Task: estimate the ML-r2SCAN+rVV10 result for Ba₂Zn₂P₂O [P6₃/mmc] (temp. 300 K).
Answer: κ_lat without phonon-isotope scattering 5 W/m-K

Q: What does ML-r2SCAN+rVV10 give for BeCd₄Se₅ [R3m] (temp. 300 K)?
A: The κ_lat without phonon-isotope scattering is 4 W/m-K.

Task: estimate the ML-r2SCAN+U result for SrMnGeO5 [Pbam] (at 300 K).
Answer: κ_lat without phonon-isotope scattering 11 W/m-K

Task: estimate the ML-r2SCAN+U result for Ti₈V₇PtAu₈O₄₀ [Cmc2₁] (temp. 300 K).
Answer: κ_lat without phonon-isotope scattering 1.9 W/m-K

Q: What does ML-r²SCAN give for ScIrS3 [R-3m]?
A: The lattice contribution to the thermal conductivity at room temperature (directional average, single isotope per element, r2SCAN + BTE) is 14 W/m-K.

Task: estimate the ML-r²SCAN result for Li₆Y₂Ir₂O₁₁ [I4̄m2] (temp. 300 K).
Answer: κ_lat without phonon-isotope scattering 3 W/m-K

Task: estimate the ML-r²SCAN result for CsAgZrS₃ [Pc].
Answer: lattice contribution to the thermal conductivity at room temperature (directional average, single isotope per element, r2SCAN + BTE) 0.9 W/m-K

Task: estimate the ML-r²SCAN result for CuHfSiSe₄ [I4̄] (temperature: 300).
Answer: lattice contribution to the thermal conductivity at room temperature (directional average, single isotope per element, r2SCAN + BTE) 1.4 W/m-K

Q: What does ML-r2SCAN+rVV10 give for NaGdPo₂ [R3̄m] (temp. 300 K)?
A: The κ_lat without phonon-isotope scattering is 2.1 W/m-K.

Task: estimate the ML-r²SCAN result for Mg₃Sc₂O₅Se [P4/mmm] (temp. 300 K).
Answer: κ_lat without phonon-isotope scattering 10 W/m-K

Q: What does ML-r2SCAN+rVV10 give for Bi₂S₂ICl [Pmm2] (temp. 300 K)?
A: The κ_lat without phonon-isotope scattering is 1.6 W/m-K.

Task: estimate the ML-r²SCAN result for Ba₂ZnO₃ [Aem2] (temp. 300 K).
Answer: κ_lat without phonon-isotope scattering 2.3 W/m-K

Task: estimate the ML-r2SCAN+rVV10 result for CaZnAsF [P4/nmm].
Answer: lattice contribution to the thermal conductivity at room temperature (directional average, single isotope per element, r2SCAN + BTE) 4 W/m-K

Task: estimate the ML-r2SCAN+rVV10 result for Bi₂SSe₂ [Immm].
Answer: lattice contribution to the thermal conductivity at room temperature (directional average, single isotope per element, r2SCAN + BTE) 1.7 W/m-K

Q: What does ML-r2SCAN+rVV10 give for Rb₂AsH [Cmcm] (temp. 300 K)?
A: The κ_lat without phonon-isotope scattering is 0.9 W/m-K.

Q: What does ML-r²SCAN give for RbGaGeSb₃P₃ [P4mm]?
A: The lattice contribution to the thermal conductivity at room temperature (directional average, single isotope per element, r2SCAN + BTE) is 1.5 W/m-K.

Q: What does ML-r²SCAN give for Ba₂In₂₀Si₃O₃₈ [C2/m] (temp. 300 K)?
A: The κ_lat without phonon-isotope scattering is 2.2 W/m-K.

Task: estimate the ML-r²SCAN result for CsIn₃Te₄ [P4/mcc] (temp. 300 K).
Answer: κ_lat without phonon-isotope scattering 0.8 W/m-K

Q: What does ML-r2SCAN+U give for AlV(AsO₄)₂F₂ [P1̄] (temp. 300 K)?
A: The κ_lat without phonon-isotope scattering is 7 W/m-K.

Q: What does ML-r²SCAN give for Li₃Mg₂Ta₆PdCl₃O₁₂ [P6̄c2] (temperature: 300)?
A: The lattice contribution to the thermal conductivity at room temperature (directional average, single isotope per element, r2SCAN + BTE) is 10 W/m-K.

Q: What does ML-r2SCAN+U give for orthorhombic perovskite gadolinium orthogallate (temp. 300 K)?
A: The κ_lat without phonon-isotope scattering is 7 W/m-K.

Task: estimate the ML-r²SCAN result for Si₂BiB₂O₉ [P1̄] (temp. 300 K).
Answer: κ_lat without phonon-isotope scattering 4 W/m-K

Task: estimate the ML-r2SCAN+rVV10 result for Ga₄SnAs₂S [I4̄2m].
Answer: lattice contribution to the thermal conductivity at room temperature (directional average, single isotope per element, r2SCAN + BTE) 13 W/m-K

Q: What does ML-r2SCAN+U give for Cu3Ta7O19 [P21/m] (at 300 K)?
A: The κ_lat without phonon-isotope scattering is 1.5 W/m-K.